Au8MnMg2 in Pca21 by ML-DFT-r2SCAN -> optical reflectivity R at 550 nm 69.5 %
Pm-3n V3Sb(100)/Fm-3m YN(100) by ML-r2SCAN+rVV10 with HSE06 band edges (remark: this method failed a lab check) -> hole barrier height 1.21 eV
Fr2MnU3O11 in R-3c by ML-r2SCAN+U -> phonon free energy at 200 K 34.4 meV/atom
CaBaMn3S8 in R-3m by ML-DFT-HSE06 -> volume magnetization μ_0M 0.136 T